Machine-learning estimates for materials that may not exist (not simulated directly)

When the (100) face of cubic MgGaFe2 [Fm-3m] is calculated with an ML model of the study of adsorption in HSE06+D4 (starting from r2SCAN's structures), the ΔE_ads(COOH) at the HSE06-D4 level is -2.0 eV.

When the (001) face of triclinic La14O43 [P-1] is calculated with an ML model of the study of adsorption in HSE06 (starting from r2SCAN's structures), the ΔE_ads(OH) at the HSE06 level is 1.5 eV.

We ran ML-BEEF-vdW, on RPBE's structures on the (101) face of orthorhombic MgSrGe [Pnma] and found that its BEEF-vdW adsorption energy of CO is -0.9 eV.

We ran an ML model of the study of adsorption in HSE06 (starting from r2SCAN's structures) on the (001) face of tetragonal ZnSiP2 [I-42d] and found that its ΔE_ads(CO) at the HSE06 level is -0.5 eV.

We ran ML-r2SCAN on the (110) face of cubic La7Ca [Fm-3m] and found that its E_ads(F) from r2SCAN is -3.2 eV.

We ran ML-RPBE on the (010) face of monoclinic WNiTe4 [P21/m] and found that its adsorption energy of atomic oxygen at the GGA-RPBE level is 1.5 eV.

We ran ML-r2SCAN on the (100) surface of Ni4Be3Ge [P4/mmm] and found that its E_ads(F) from r2SCAN is -1.7 eV.

We ran ML-RPBE on the (211) face of cubic GaCo14Fe [Pm-3m] and found that its adsorption energy of atomic hydrogen at the GGA-RPBE level is -0.5 eV.

When the (001) face of monoclinic Mo3Ni2Cu6Zn [Cm] is calculated with ML-RPBE, the adsorption energy of atomic nitrogen at the GGA-RPBE level is 0.6 eV.

When the (411) face of tetragonal Ti4HfC4 [I4/m] is calculated with an ML model of the study of adsorption in HSE06+D4 (starting from r2SCAN's structures), the adsorption energy ΔE_H calculated with HSE06+D4 is -1.2 eV.

We ran an ML model of the study of adsorption in HSE06+D4 (starting from r2SCAN's structures) on the (010) face of orthorhombic PbMn2Ho2 [Cmmm] and found that its adsorption energy ΔE_H calculated with HSE06+D4 is -1.0 eV.

When the (110) face of cubic RuMoV2 [Fm-3m] is calculated with ML-r2SCAN, the *NH3 adsorption energy ΔE from r2SCAN is -1.1 eV.

We ran an ML model of the study of adsorption in HSE06 (starting from r2SCAN's structures) on the (111) face of orthorhombic Eu4SN3P2 [Pnma] and found that its hybrid-DFT (HSE06) adsorption energy for *N is 0.8 eV.

When the (011) face of orthorhombic As [Pnnm] is calculated with ML-RPBE, the RPBE-calculated adsorption energy E_ads for CO is 0.0 eV.

We ran an ML model of the study of adsorption in HSE06 (starting from r2SCAN's structures) on the (10-1) face of monoclinic Ir2PrSrC4 [Pm] and found that its hybrid-DFT (HSE06) adsorption energy for *H is -0.8 eV.

We ran ML-r2SCAN on the (001) surface of Hf6PdZn [I4/mmm] and found that its E_ads(H) from r2SCAN is -0.9 eV.